Compound; Space group; Case; Theory; Work function φ [eV]
Ho2ZnGeC; Pnma, #62; (011) surface plane; ML-r2SCAN; 3.31
AsSn2; C2/m, #12; (13-1) surface plane; ML-r2SCAN; 4.31
VTi4GeB2; I4/mcm, #140; (001) surface plane; ML-r2SCAN; 4.36
Ni15AgSn4; P4/mmm; (210) surface; ML-r2SCAN; 4.47
ZrTaAlC; Amm2; (011) surface; ML-r2SCAN; 3.91
NaLaFeO4; P4/nmm; (103) surface; ML-r2SCAN; 4.76
Ta-Nb-Ir compound Ta4NbIr5; P4/mmm, #123; (001) surface plane; ML-r2SCAN; 4.37
hafnium nitride Hf4N5; I4/m, #87; (130) surface plane; ML-r2SCAN; 2.55
Ti-Fe-Al compound TiFeAl2; I4/mmm, #139; (112) surface plane; ML-r2SCAN; 4.40
Lu3Th3Mn4Ir2; Pm; (001) surface; ML-r2SCAN+rVV10; 3.14
Sr2CoO4; I4/mmm; (001) surface; ML-r2SCAN; 3.21
scandium vanadium nitride Sc3V5N10; Cmcm, #63; (112) surface plane; ML-r2SCAN; 4.17
Gd18Cd3Te12Au2Se2; P4/mmm, #123; (103) surface plane; ML-r2SCAN+rVV10; 3.27
V-Zn compound VZn2; I4/mmm, #139; (001) surface plane; ML-r2SCAN; 3.86
Ti-Nb-V-Mo compound Ti3Nb4V2Mo3; P-6m2, #187; (10-11) surface plane; ML-r2SCAN; 3.79
Sr-Sc-Bi compound SrSc6Bi3; P4mm, #99; (103) surface plane; ML-r2SCAN; 3.33
TeRu3B2; P6/mmm, #191; (20-21) surface plane; ML-r2SCAN; 4.56
La4CSe3; Cmmm, #65; (201) surface plane; ML-r2SCAN; 2.35
calcium copper phosphide CaCu4P2; R-3m, #166; (11-20) surface plane; ML-r2SCAN; 3.99
BaBIr4Si4; P4/mmm, #123; (001) surface plane; ML-r2SCAN+rVV10; 1.57
strontium palladium antimonide SrPd2Sb2; I4/mmm, #139; (101) surface plane; ML-r2SCAN+rVV10; 3.25
Sb3Mg7Ga4; C2/m, #12; (20-1) surface plane; ML-r2SCAN; 3.78
CsIr2B2; Fddd; (121) surface; ML-r2SCAN+rVV10; 3.24
V4Sn5W6; P-3m1; (01-12) surface; ML-r2SCAN; 4.42